1. 1L-MoS2 contacted by TiS2: ML-r²SCAN+rVV10 unrelaxed W_sep 0.28 J m-2
2. Rb5HoO4 (102) surface (Pmmn, no. 59): ML-r²SCAN+rVV10 (remark: 4f levels left out) ionization potential (IP) 2.06 eV